Estimated by a model fitted to DFT

The W_Hf-W_Hf pair in monoclinic HfO2 was studied in surrogate HSE06, where its complex binding energy, W_Hf(+1) + W_Hf(+2) → W_Hf–W_Hf(+3) equals -0.14 eV.